Surrogate-model predictions

Interstitial vanadium diffusion in 4H-carborundum (No. 186) (q = +1) was studied in ML-hybrid DFT (HSE06), where its migration barrier equals 3.15 eV.
The Na–Si complex (Na_i–Si_Hf) in monoclinic hafnium dioxide (No. 14) was studied in ML-estimated hybrid DFT (HSE06) (remark: shallow levels aren't counted), where its E(0/+1) - E_VBM equals 4.51 eV.
Within surrogate DFT (r2SCAN), interstitial F diffusion in diamond-cubic germanium (No. 227) (q = +1) is found to have a migration barrier of 1.15 eV.
Within ML-estimated hybrid DFT (HSE06), the N–F complex (N_i–F_O) in α-aluminium oxide (remark: shallow levels aren't counted) is found to have an E(0/+1) - E_VBM of 2.88 eV.
The Mn–In complex (Mn_Al–In_Al) in 2H-aluminium nitride was studied in ML-hybrid DFT (HSE06) (remark: shallow levels aren't counted), where its E(0/+1) - E_VBM equals 1.32 eV.
The Si–Cd complex (Si_N–Cd_Si) in β-trisilicon tetranitride (No. 176) was studied in estimated hybrid DFT (HSE06) (remark: shallow levels aren't counted), where its E(+2/+3) - E_VBM equals 0.78 eV.
Na on Hf's site next to W on Hf's site in HfZrO4 (Pc) (an ordered alloy) was studied in surrogate hybrid DFT (HSE06), where its binding energy of the complex for (Na_Hf-W_Hf)[-4] from Na_Hf[-3] + W_Hf[-1] (energy cost of separating the pair) equals -0.31 eV.
Within surrogate DFT (r2SCAN), interstitial H diffusion in ordered crystalline indium gallium zinc oxide (No. 10) (q = -1) is found to have a migration barrier of 0.91 eV.